Neural-network predictions (not first-principles results)

We ran ML-DFT (r2SCAN) on ScCuHg$_2$ (#123) and found that its formation energy per atom is -0.22 eV atom⁻¹. We ran ML-DFT (r2SCAN) on Y$_6$Fe$_7$Ni$_{14}$Rh (#87) and found that its elastic shear modulus is 56 GPa. We ran ML-r2SCAN+rVV10 on ordered SiSe$_{1.5}$S$_{0.5}$ (#24) (at 300 K) and found that its isotopically pure lattice thermal conductivity is 6.2 W/(m K). When a Zr$_3$Se$_5$(10-1) slab (#4) is calculated with ML-DFT (r2SCAN), the surface formation energy is 0.40 J/m2.